Machine-learning estimates, not calculations

Task: estimate the ML-estimated r2SCAN+rVV10 result for the rhombohedral Ni₃C(011̄2)/body-centered cubic Mo(111) interface.
Answer: work of separation per unit area 4.76 J/m^2

Task: estimate the ML-estimated r2SCAN+rVV10 result for the tetragonal Sn(100)/cubic MgAl₂O₄(111) interface (remark: this method failed a lab check: work of separation).
Answer: work of separation per unit area 1.76 J/m^2

Task: estimate the ML-estimated r2SCAN+rVV10 result for the hexagonal TiB₂(101̄2)/tetragonal Ba₂CaWO₆(110) interface (remark: this method failed a lab check: work of separation).
Answer: work of separation per unit area 2.42 J/m^2

Q: What does ML-estimated r2SCAN+rVV10 give for P6/mmm SrPd5(11-21) on P63/mmc Ti3Al(0001)?
A: The work of separation per unit area is 4.15 J/m^2.

Q: What does ML-estimated r2SCAN+rVV10 give for the α-V₃S(110)/tetragonal BaNb₄O₆(001) interface?
A: The work of separation per unit area is 1.93 J/m^2.

Q: What does ML-estimated r2SCAN+rVV10 give for Im-3m Nb(100) on P-4m2 InGaAs2(112) [zincblende (110)] (remark: this method failed a lab check: work of separation)?
A: The work of separation per unit area is 3.13 J/m^2.

Q: What does ML-estimated r2SCAN+rVV10 give for P63/mmc Ti(0001) on Pbcn W2C(101)?
A: The work of separation per unit area is 5.55 J/m^2.

Task: estimate the ML-estimated r2SCAN+rVV10 result for the tetragonal CuMnAs(100)/hexagonal Zr₅Si₃(101̄1) interface.
Answer: work of separation per unit area 2.7 J/m^2

Task: estimate the ML-estimated r2SCAN+rVV10 result for the hexagonal Zr₅Al₃C(101̄1)/tetragonal FePt(001) interface.
Answer: work of separation per unit area 4.19 J/m^2

Q: What does ML-estimated r2SCAN+rVV10 give for the rhombohedral CaCO₃(101̄1)/rhombohedral CaSnF₆(011̄2) interface?
A: The work of separation per unit area is 0.75 J/m^2.

Q: What does ML-estimated r2SCAN+rVV10 give for Fm-3m Rh(100) on Pm-3m KZnF3(100) (remark: this method failed a lab check: work of separation)?
A: The work of separation per unit area is 1.05 J/m^2.

Q: What does ML-estimated r2SCAN+rVV10 give for the cubic YN(100)/cubic LiCl(100) interface?
A: The work of separation per unit area is 1.01 J/m^2.

Q: What does ML-estimated r2SCAN+rVV10 give for the rhombohedral PdCoO₂(0001)/cubic CdS(111)B interface (remark: this method failed a lab check: work of separation)?
A: The work of separation per unit area is 2.67 J/m^2.

Task: estimate the ML-estimated r2SCAN+rVV10 result for the cubic TbHg(110)/monoclinic InTaO₄(110) interface (remark: this method failed a lab check: work of separation).
Answer: work of separation per unit area 2.72 J/m^2

Task: estimate the ML-estimated r2SCAN+rVV10 result for the δ-TaNi₃(001)/trigonal SrZn₂P₂(101̄1) interface (remark: this method failed a lab check: work of separation).
Answer: work of separation per unit area 1.88 J/m^2

Q: What does ML-estimated r2SCAN+rVV10 give for P63/mmc Re(0001) on R-3m RbLaO2(10-14) (remark: this method failed a lab check: work of separation)?
A: The work of separation per unit area is 0.87 J/m^2.